# A fitted model's guesses for materials that may not exist (not first-principles results)

Q: What does ML-HSE give for Li$_{2}$LaInSe$_{4}$ [#121]?
A: The estimated band gap E$_{g}$ is 2.49 eV.

Task: estimate the ML-HSE result for MnFeSi$_{5}$ [#11].
Answer: estimated band gap E$_{g}$ 0.00 eV

Q: What does an ML model of an optimally tuned hybrid with spin-orbit coupling give for Lu$_{4}$Zr$_{3}$O$_{12}$ [#2]?
A: The estimated band gap E$_{g}$ is 6.58 eV.

Task: estimate the ML-HSE result for Ba$_{4}$ScWReO$_{12}$ [#160].
Answer: estimated band gap E$_{g}$ 3.25 eV

Q: What does ML-HSE06+D3 give for Cs$_{2}$Ag$_{2}$ZrSe$_{4}$ [#8]?
A: The estimated band gap E$_{g}$ is 2.55 eV.

Q: What does ML-HSE give for La$_{2}$TiP$_{6}$C$_{2}$O$_{24}$ [#2]?
A: The estimated band gap E$_{g}$ is 4.10 eV.

Q: What does ML-HSE06+D3 give for Li$_{2}$ScSbSe$_{4}$ [#10]?
A: The estimated band gap E$_{g}$ is 1.46 eV.

Q: What does ML-HSE give for PbMo2S8 [P2/c]?
A: The estimated band gap E$_{g}$ is 0.83 eV.

Q: What does ML-DD-r2SCANH with spin-orbit coupling give for Cd2SeS [R3m]?
A: The estimated band gap E$_{g}$ is 1.94 eV.

Q: What does ML-HSE give for CaLa$_{31}$O$_{32}$Se$_{8}$S$_{16}$ [#25]?
A: The estimated band gap E$_{g}$ is 1.39 eV.

Task: estimate the ML-HSE result for BaAgAs [#111].
Answer: estimated band gap E$_{g}$ 0.58 eV

Q: What does ML-DD-r2SCANH with spin-orbit coupling give for GeICl [R3m]?
A: The estimated band gap E$_{g}$ is 3.00 eV.